Estimated by a model fitted to DFT

surrogate r²SCAN+rVV10 run on cubic Co(100)/orthorhombic La₃TaO₇(001) (remark: this method failed a lab check: work of separation) finished: interface separation energy = 1.29 J/m²
surrogate r²SCAN+rVV10 run on cubic SrHg(110)/tetragonal TiH₂(112) finished: interface separation energy = 1.42 J/m²
surrogate r²SCAN+rVV10 run on cubic Nb₃Au(100)/tetragonal Ag₂ZnSnS₄(001) (remark: this method failed a lab check: work of separation) finished: interface separation energy = 3.1 J/m²
surrogate r²SCAN+rVV10 run on hexagonal Pt₂Ge(10-10)/hexagonal Nb₃S₄(10-10) finished: interface separation energy = 1.94 J/m²
surrogate r²SCAN+rVV10 run on cubic Li(110)/tetragonal CuAl₂(211) finished: interface separation energy = 1.87 J/m²
surrogate r²SCAN+rVV10 run on R-3m PtCoO2(0001) on P4/mmm CoPt(001) finished: interface separation energy = 5.47 J/m²
surrogate r²SCAN+rVV10 run on cubic SrPd₂(110)/cubic Ag(111) finished: interface separation energy = 2.04 J/m²
surrogate r²SCAN+rVV10 run on Au(111) on CaO(110) (rock salt structure) (remark: this method failed a lab check: a work of adhesion's change between two substrates) finished: work of interfacial separation per unit area = 1.12 J/m²
surrogate r²SCAN+rVV10 run on Nb(110)–antifluorite-type Na₂O(110) interface (remark: this method failed a lab check: a work of adhesion's change between two substrates) finished: work of interfacial separation per unit area = 1.7 J/m²
surrogate r²SCAN+rVV10 run on cubic TbZn(110)/orthorhombic GdAlO₃(110) (remark: this method failed a lab check: work of separation) finished: interface separation energy = 1.68 J/m²
surrogate r²SCAN+rVV10 run on orthorhombic Pt₂Ge₃(100)/cubic ScPt(111) finished: interface separation energy = 3.17 J/m²
surrogate r²SCAN+rVV10 run on cubic HfRu(111)/hexagonal Ti₃SiC₂(0001) finished: interface separation energy = 4.88 J/m²
surrogate r²SCAN+rVV10 run on tetragonal TaO₂(110)/orthorhombic LaRh(010) finished: interface separation energy = 2.06 J/m²
surrogate r²SCAN+rVV10 run on P6/mmm LaGa2(0001) on R-3m Ba3V2O8(0001) (remark: this method failed a lab check: work of separation) finished: interface separation energy = 0.64 J/m²
surrogate r²SCAN+rVV10 run on hexagonal Nb₂GaC(0001)/monoclinic MoO₂(10-1) finished: interface separation energy = 3.64 J/m²
surrogate r²SCAN+rVV10 run on tetragonal TiAl₃(001)/cubic NdZn(100) finished: interface separation energy = 2.95 J/m²
surrogate r²SCAN+rVV10 run on hexagonal Ru(10-10)/orthorhombic NiGe(001) finished: interface separation energy = 3.71 J/m²
surrogate r²SCAN+rVV10 run on Sc(0001)–Ti-terminated 211 MAX-type Ti₂AlC(0001) interface (remark: this method has passed no lab check, and failed one on pairs that react) finished: work of interfacial separation per unit area = 3.27 J/m²
surrogate r²SCAN+rVV10 run on tetragonal Mn₂Au(110)/tetragonal Nb₃Si₂(100) finished: interface separation energy = 3.05 J/m²
surrogate r²SCAN+rVV10 run on tetragonal V₈N(100)/tetragonal Bi₂O₂Se(103) (remark: this method failed a lab check: work of separation) finished: interface separation energy = 3.34 J/m²
surrogate r²SCAN+rVV10 run on tetragonal Pa(110)/orthorhombic Ga(001) finished: interface separation energy = 2.79 J/m²
surrogate r²SCAN+rVV10 run on R-3m NaYS2(0001) on R-3m RbLuS2(0001) finished: interface separation energy = 1.16 J/m²
surrogate r²SCAN+rVV10 run on cubic PbSe(100)/cubic BeS(100) finished: interface separation energy = 0.65 J/m²
surrogate r²SCAN+rVV10 run on orthorhombic Pd₂B(010)/tetragonal Ba₂Nb₅O₉(001) finished: interface separation energy = 1.44 J/m²